Surrogate-model predictions

{"formula": "diamond cubic Si", "sg": "Fd-3m", "case": "one Pd atom in place of a host Si atom directly beside Pd occupying one Si site", "xc": "ML-predicted HSE06", "binding energy with pair and constituents neutral [eV]": 1.27}
{"formula": "cubic Sc2O3", "sg": "Ia-3", "case": "nearest-neighbor pair of substitutional La on the Sc sublattice and Cd in place of one Sc atom", "xc": "estimated HSE06", "remark": "shallow levels aren't counted", "ε(0/-1) − E_V [eV]": 1.06}
{"formula": "monoclinic HfO2", "case": "Fe_Hf-O_i pair", "xc": "estimated HSE06", "binding energy (attraction positive) for Fe_Hf(0) + O_i(+2) → Fe_Hf–O_i(+2) [eV]": 0.54}
{"formula": "beta-Ga2O3", "case": "substitutional Ti on the Ga site as a nearest neighbour of the Mo_Ga substitutional defect", "xc": "ML-estimated HSE06", "fixed-charge binding energy for Mo_Ga(0) + Ti_Ga(+1) → Mo_Ga–Ti_Ga(+1) [eV]": 0.06}
{"formula": "zinc-blende InP", "sg": "F-43m", "case": "Ga_P-N_P complex", "xc": "ML-predicted HSE06", "binding energy of the pair in charge state -2 [eV]": 0.19}
{"formula": "Si3N4", "sg": "P63/m", "case": "Zn interstitial carrying total charge 0, β-phase", "xc": "ML-predicted r2SCAN", "migration enthalpy [eV]": 0.14}
{"formula": "h-BN", "sg": "P63/mmc", "case": "nearest-neighbor pair of a Mg atom occupying a B site and Li on the B site", "xc": "ML-HSE06", "binding energy at E_F = the conduction band's bottom [eV]": -1.4}
{"formula": "wurtzite ZnO", "case": "nearest-neighbour pair of a single Ti atom replacing Zn and a single Ba atom replacing Zn", "xc": "ML-predicted HSE06", "binding energy evaluated at the valence band's top [eV]": 0.21}
{"formula": "HfZrO4", "sg": "Pc", "case": "lithium at a zirconium site paired with sulfur in place of one oxygen atom, an ordered alloy", "xc": "estimated HSE06", "fixed-charge binding energy for Li_Zr(-1) + S_O(+2) → Li_Zr–S_O(+1) [eV]": 4.38}
{"formula": "3C-SiC", "sg": "F-43m", "case": "first-neighbour pair formed by Ga substituting for Si and interstitial N", "xc": "ML-HSE06", "binding energy associated with Ga_Si(0) + N_i(+2) → Ga_Si–N_i(+2) [eV]": 1.15}
{"formula": "YF3", "sg": "Pnma", "case": "migration of interstitial Cr, orthorhombic, charge +3", "xc": "estimated HSE06", "long-range migration barrier [eV]": 1.81}
{"formula": "bixbyite In2O3", "case": "Bi on interstitial sites, q = +5", "xc": "ML-estimated HSE06", "migration barrier [eV]": 1.95}
{"formula": "2H-AlN", "case": "nearest-neighbour pair of the P_Al substitutional defect and the Si-on-N substitution", "xc": "ML-predicted HSE06", "remark": "shallow levels aren't counted", "transition level for +4/+3 relative to the VBM [eV]": 0.39}
{"formula": "diamond", "case": "complex of a Sr_C substitution and a Ni_i interstitial", "xc": "estimated HSE06", "fixed-charge binding energy (q = +2) [eV]": 2.34}
{"formula": "monoclinic ZrO2", "sg": "P21/c", "case": "Sc_Zr-V_Zr pair", "xc": "surrogate HSE06", "remark": "shallow levels aren't counted", "-1/-2 charge-state transition energy above the VBM [eV]": 2.14}
{"formula": "TiO2", "sg": "I41/amd", "case": "H migration by the interstitial mechanism, anatase, charge -1", "xc": "ML-estimated r2SCAN", "migration barrier [eV]": 0.71}